Estimates, from a fitted model

For each compound: ML-estimated longitudinal velocity [km/sec]; ML-estimated melting point [K]
Ag2S0.94Se0.06: 3.05, 1000
In0.57Ga0.43As: 4.48, 1200
ZnTiNi2Bi2 (F-43m): 4.02, 1100
B2Ca5Sb6: 4.01, 1300
Cu3GaSe4: 4.01, 1100
BCuW2O8: 4.93, 1300
DyNi0.9Co0.1Sb: 4.44, 1700
BaGd: 2.36, 1200